Estimates for ideal, clean interfaces

crystal, functional, remark, result
PdSb2(100) [Pa-3]/Fe(100) [Im-3m] interface, surrogate r²SCAN+rVV10, -, separation work 2.4 J/m^2
Rh(001)/B-terminated aluminium diboride-type AlB2(0001) stack, surrogate r²SCAN+rVV10, "this method has passed no lab check, and failed one on pairs that react", ideal work of separation (W_sep) 4.6 J/m^2
In(001) [I4/mmm]/GaN(0001)A [P63mc] interface, surrogate r²SCAN+rVV10, this method failed a lab check: work of separation, separation work 2.2 J/m^2
Au(110) [Fm-3m]/GdAlO3(100) [Pnma] interface, surrogate r²SCAN+rVV10, this method failed a lab check: work of separation, separation work 1.1 J/m^2